Predictions of a model fitted to DFT for possibly hypothetical materials (not calculations)

[ML-r2SCAN+rVV10 shifted to the HSE06 gap] Rb3In2Br9 (P-3m1): zero-frequency electronic birefringence Δn(0) = 0.008
[ML-r2SCAN+rVV10 shifted to the HSE06 gap] Ba2LaPaS6 (P21/c): zero-frequency electronic birefringence Δn(0) = 0.011